Neural-network predictions (not calculations).

Crystal  Space group  System  Theory  Remark  (0/-1) thermodynamic transition level above the valence band edge [eV]
BeSe  F-43m  V on Be's site  ML-hybrid DFT (HSE06)  further charges may be stable  3.4
monoclinic NdAl₃(BO₃)₄  C2/c  Te(Al)  ML-DD-RSH-CAM  further charges may be stable; 4f levels left out  6.4
Al3In2Cu5P4Se6  P21/m  Al on Se's site  ML-r2SCAN+rVV10 with HSE06 band edges  further charges may be stable  0.8
Nd₂SiO₅  C2/c  V(Si)  ML-r2SCAN with HSE06 band edges  further charges may be stable; 4f levels left out  2.4
Lu₂WO₆  P2₁2₁2₁  Hᵢ  ML-r2SCAN with HSE06 band edges  further charges may be stable  4.6
Ca3Se2S  Cc  Se vacancy  ML-r2SCAN+rVV10 with HSE06 band edges  further charges may be stable  3.9
Au2O(SeO3)2  Pba2  N on O's site  ML-DD-RSH-CAM  further charges may be stable  2.7
SnTaF₇  P2₁/m  F(Ta)  ML-DD-RSH-CAM  further charges may be stable  2.6